Estimated by a model fitted to DFT

| compound | method | remark | work of separation W_sep [J m⁻²] |
|---|---|---|---|
| anti-ThCr2Si2-type La2BiO2(103)/rutile-type RuO2(100) junction | ML-r2SCAN+rVV10 | - | 2.05 |
| orthorhombic LaInO3(001)/tetragonal Cu2ZnSiTe4(110) junction | ML-r2SCAN+rVV10 | - | 0.91 |
| cubic AlSb(100)/cubic CsF(100) junction | ML-r2SCAN+rVV10 | - | 0.77 |
| P63/mmc C(0001) on I41/amd Mg2NF(100) | ML-r2SCAN+rVV10 | this method failed a lab check: work of separation | 0.43 |
| cubic LaSn3(111)/hexagonal CaIn2P2(0001) junction | ML-r2SCAN+rVV10 | this method failed a lab check: work of separation | 1.81 |
| hexagonal Sr(10-10)/hexagonal NiSb(10-11) junction | ML-r2SCAN+rVV10 | - | 1.99 |
| D8m W5Si3(110)/hexagonal Ho(0001) junction | ML-r2SCAN+rVV10 | - | 3.75 |
| cubic Rb2S(110)/hexagonal LiO(0001) junction | ML-r2SCAN+rVV10 | - | 1.03 |
| orthorhombic Sr2Ta2O7(010)/orthorhombic Sb2Se3(100) junction | ML-r2SCAN+rVV10 | - | 0.25 |
| C2/m CuAl(001) on Fm-3m NaCl(100) | ML-r2SCAN+rVV10 | this method failed a lab check: work of separation | 0.48 |
| P63/m Nb3Se4(10-10) on Pnnm FeSe2(010) | ML-r2SCAN+rVV10 | this method failed a lab check: work of separation | 1.08 |
| Pnma TiSi(001) on I41/a CaWO4(112) | ML-r2SCAN+rVV10 | this method failed a lab check: work of separation | 1.21 |
| face-centered cubic Pt(111)/monoclinic Te2O5(10-1) junction | ML-r2SCAN+rVV10 | this method failed a lab check: work of separation | 1.5 |
| Pnma Cr3C(010) on P6/mmm LaCu2(0001) | ML-r2SCAN+rVV10 | - | 4.1 |
| tetragonal CoPt(101)/monoclinic Ta2O5(110) junction | ML-r2SCAN+rVV10 | this method failed a lab check: work of separation | 1.01 |
| face-centered cubic Ni(111)/orthorhombic antiperovskite Ca3AsN(110) junction | ML-r2SCAN+rVV10 | this method failed a lab check: work of separation | 1.54 |